Properties predicted by machine learning for real and hypothetical materials (not simulated directly).

formula, symmetry, functional, ε(0)
KBiO3 (potassium bismuthate), "P-31c, trigonal", ML-r²SCAN, 8.7
MgScF7, "P21, monoclinic", ML-r2SCAN+U and HSE06, 8.1
YTeBiO6, "P-31c, trigonal", ML-r2SCAN+U and HSE06, 25.8
NiZr(AlO3)2, "C2/c, monoclinic", "ML-r2SCAN+U, with HSE06's ε∞", 10.9
Ca(TeCN)2·2H2O, "Pnma, orthorhombic", ML-r2SCAN and r2SCAN+rVV10, 8.3
ZnPdO2, "Pmna, orthorhombic", ML-r2SCAN and HSE06, 9.2
Ni6La2Al4O15, "Cc, monoclinic", ML-r²SCAN, 16.1
BeYCuSe3, Cmcm, ML-r2SCAN+rVV10, 13.0
K3FeAs2O6, "Pnn2, orthorhombic", ML-r2SCAN+U and HSE06, 8.4
AgBeSb, P63mc, ML-r²SCAN, 23.3
InTi4(PO4)6, P-1, ML-r2SCAN+U and HSE06, 12.6
Na6PbF8, R-3, ML-PBE0, 8.5
LiGa(SeO3)2, "I-42d, tetragonal", ML-r²SCAN, 7.8
AgIrS2, "P21/m, monoclinic", ML-r²SCAN, 11.7
BeAl2GeN4, "I-4, tetragonal", ML-r²SCAN, 8.7
BeSbVO6, "P-31c, trigonal", ML-r²SCAN, 47.4
TiTeO4, "P2/c, monoclinic", ML-r2SCANh, 50.5
CaTe2F10, "C2/c, monoclinic", ML-r2SCAN and r2SCAN+rVV10, 8.1
Sr4Ta6O19, "I23, cubic", ML-r²SCAN, 42.1
Ba6As2O11, "P1, triclinic", ML-r²SCAN, 18.1
CdGa2Ag2HgTe6, "P-1, triclinic", ML-r2SCAN and r2SCAN+rVV10, 13.7
SrCoNiGeRuO8, "P312, trigonal", ML-r2SCAN+U and HSE06, 12.3
CaGa2O4 (calcium gallate), "P4122, tetragonal", ML-r2SCAN+U and PBEsol+U, 11.9
V16TeSe15, "Fmm2, orthorhombic", ML-r2SCAN and r2SCAN+rVV10, 13.9
AgTaO3 (silver tantalate), "Cmcm, orthorhombic", ML-r²SCAN, 115
RbB3H8, P21/m, ML-r²SCAN, 5.00
NaAlGe2O6, "P63cm, hexagonal", ML-r²SCAN, 7.8
AlGeTeMo4Se8, "P1, triclinic", ML-r2SCAN and HSE06, 14.7
YAl2SO3, "Pnnm, orthorhombic", ML-r2SCAN and HSE06, 11.0
KNaTa2O6, "R3m, rhombohedral", ML-PBE0, 69
Y2Te2O7, C2/m, ML-r²SCAN, 14.8
Fe3(BiO4)2(OH)2, "P-1, triclinic", ML-r2SCAN+U and HSE06, 22.1